Estimated by a model fitted to DFT

ML-estimated r2SCAN+rVV10 gives a film of Ta5N6(10-10) on Ta2N(10-10) a work of separation of 5.01 J/m². ML-estimated r2SCAN+rVV10 gives a film of LiPd(10-11) on NbP(103) a work of separation of 2.43 J/m². ML-estimated r2SCAN+rVV10 predicts that a film of Fe3C(010) on Au(111) has a work of separation of 3.56 J/m². ML-estimated r2SCAN+rVV10 predicts that P63/mmc Mg(10-11) on Fm-3m LaSe(100) has a work of separation of 0.85 J/m². ML-estimated r2SCAN+rVV10 predicts that a film of TaMoN(001) on RbPrSe2(0001) (remark: this method failed a lab check: work of separation) has a work of separation of 0.33 J/m². ML-estimated r2SCAN+rVV10 gives a film of MgBr2(0001) on SiO2(101) (P41212) a work of separation of 0.67 J/m². ML-estimated r2SCAN+rVV10 predicts that a film of AuSn4(001) on Ta5B6(010) has a work of separation of 2.01 J/m². ML-estimated r2SCAN+rVV10 gives a film of Zr2Se(010) on LuVO4(100) (remark: this method failed a lab check: work of separation) a work of separation of 1.93 J/m². ML-estimated r2SCAN+rVV10 predicts that Fddd Sc2Te3(001) on R-3m NaInSe2(10-14) has a work of separation of 0.41 J/m². ML-estimated r2SCAN+rVV10 gives a film of Ti3InN(111) on V3Ge(111) a work of separation of 3.84 J/m². ML-estimated r2SCAN+rVV10 predicts that a film of Fe3O4(110) on Na(110) has a work of separation of 1.5 J/m². ML-estimated r2SCAN+rVV10 gives the interface between Pb(111) and WO3(001) (monoclinic tungsten trioxide type) (remark: this method failed a lab check: a work of adhesion's change between two substrates) a work of separation of 0.56 J/m². ML-estimated r2SCAN+rVV10 predicts that a film of Bi4Se3(0001) on TaN(10-10) (P-6m2) has a work of separation of 0.53 J/m². ML-estimated r2SCAN+rVV10 predicts that a film of Hf5Al3N(10-11) on Zr2InN(10-10) has a work of separation of 1.9 J/m². ML-estimated r2SCAN+rVV10 gives a film of As2Te3(100) on TmOI(001) a work of separation of 0.2 J/m². ML-estimated r2SCAN+rVV10 gives a film of ZrC(100) on VIr3(110) a work of separation of 3.45 J/m². ML-estimated r2SCAN+rVV10 gives a film of TiW(100) [bcc (100)] on LaZn5(0001) a work of separation of 3.36 J/m². ML-estimated r2SCAN+rVV10 gives a film of Cr(100) on Si(100) (remark: this method failed a lab check: work of separation) a work of separation of 3.49 J/m². ML-estimated r2SCAN+rVV10 predicts that P4/mmm TaRu(101) on Fm-3m Rb2S(110) (remark: this method failed a lab check: work of separation) has a work of separation of 1.17 J/m². ML-estimated r2SCAN+rVV10 gives a film of hexagonal NbN(10-12) on SrAgP(10-12) (remark: this method failed a lab check: work of separation) a work of separation of 2.69 J/m². ML-estimated r2SCAN+rVV10 gives a film of BaCl2(100) on Rb2S5(001) a work of separation of 0.28 J/m². ML-estimated r2SCAN+rVV10 predicts that a film of BeO(11-20) on Na2Se(110) has a work of separation of 0.36 J/m². ML-estimated r2SCAN+rVV10 gives a film of Nb3Se4(10-10) on BaSe(100) (remark: this method failed a lab check: work of separation) a work of separation of 0.81 J/m². ML-estimated r2SCAN+rVV10 gives a film of cubic TaN(100) on FePd(001) a work of separation of 3.55 J/m². ML-estimated r2SCAN+rVV10 gives a film of TiIr3(100) on K3AuO(110) (remark: this method failed a lab check: work of separation) a work of separation of 0.76 J/m². ML-estimated r2SCAN+rVV10 gives a film of In(101) on As2S3(010) (remark: this method failed a lab check: work of separation) a work of separation of 0.36 J/m². ML-estimated r2SCAN+rVV10 gives Pm-3m BaMoO3(110) on P42/mnm CoF2(100) (remark: this method failed a lab check: work of separation) a work of separation of 1.89 J/m². ML-estimated r2SCAN+rVV10 predicts that a film of VB(001) on NdGa2(10-11) has a work of separation of 3.55 J/m². ML-estimated r2SCAN+rVV10 predicts that a film of VIr3(100) on MnGa(001) has a work of separation of 5.97 J/m². ML-estimated r2SCAN+rVV10 gives a film of YbHg(100) on Hf(10-11) a work of separation of 2.64 J/m². ML-estimated r2SCAN+rVV10 predicts that a film of Bi(0001) on Ni3B(010) has a work of separation of 2.11 J/m². ML-estimated r2SCAN+rVV10 predicts that a film of TiN(100) on Os(0001) has a work of separation of 2.75 J/m².